Ca₅Si₃Ir₃Pt₉ in P4mm, (102) surface plane | ML-DFT-r2SCAN | vacuum work function 4.0 eV
Ge₀.₈₄₃₇₅Si₀.₁₅₆₂₅/Ge₀.₄₆₈₇₅Si₀.₅₃₁₂₅, coherently strained to (001)-oriented Si₀.₅Ge₀.₅ | ML-HSE06 + SOC (remark: this method failed a lab check) | conduction band offset Ec(Si₀.₅₃₁₂₅Ge₀.₄₆₈₇₅) − Ec(Si₀.₁₅₆₂₅Ge₀.₈₄₃₇₅) -0.2 eV
monolayer PdSe₂ contacted by Ni(111) | ML-r²SCAN+rVV10 with HSE06 band edges (remark: this method failed a lab check) | Schottky barrier Φn 1.0 eV
RuAl(110)/Mo-ended CuAl2-structured Mo₂B(001) | ML-r²SCAN+rVV10 (remark: this method failed a lab check) | work of separation 5.1 J m-2
amorphous Ge42Se36Te13S9 | ML-DFT-r2SCAN (remark: a learned potential made the glass) | total dielectric constant (electronic + ionic) 16
crystalline Ta₃Ru/HfO₂ gate stack, interfacial oxygen 2 nm⁻² | ML-DFT-r2SCAN (remark: a learned potential made the glass) | work of separation with slabs frozen at the interface geometry 3.3 J m-2
Li2Rh2C in P-6m2 | ML-DFT-HSE06 | predicted energy gap 0.0 eV
amorphous La83Si17 oxynitride with 15% N | ML-DFT-r2SCAN (remark: a learned potential made the glass) | total dielectric constant (electronic + ionic) 25
cubic ScN(100)/hexagonal SrTa₄O₁₁(112̄0) heterostructure | ML-r²SCAN+rVV10 with HSE06 band edges | valence band offset Ev(ScN) − Ev(SrTa₄O₁₁) 2.5 eV
Al₀.₃₁₂₅In₀.₆₈₇₅P/Al₀.₅In₀.₅As, coherently strained to (001)-oriented GaSb | ML-HSE06 + SOC (remark: this method failed a lab check) | valence band offset Ev(In₀.₆₈₇₅Al₀.₃₁₂₅P) − Ev(In₀.₅Al₀.₅As) -0.2 eV
monolayer BiOBr on NbC(100) | ML-r²SCAN+rVV10 with HSE06 band edges (remark: this method failed a lab check) | Schottky barrier Φn -0.6 eV
Nb₅GeS₂ in I4/mcm, (001) surface plane | ML-DFT-r2SCAN | vacuum work function 3.9 eV
Sr₂Au₃Mg in R3̄m | ML-DFT-r2SCAN | free-carrier plasma frequency 4.9 eV
Sr₇GeN₆ in Pbcn, substitutional lithium impurity at the strontium site | ML-DD-RSH-CAM (remark: further charges may be stable) | trap level Et − Ev (0/1-) 0.8 eV
CaY2Sb2Te in I4/mmm | ML-r²SCAN+rVV10 | incompressibility 57 GPa
V12Co8Ni3O44 in R-3m | ML-r²SCAN+U (remark: without LO-TO splitting) | ω_max(Γ) 982 1/cm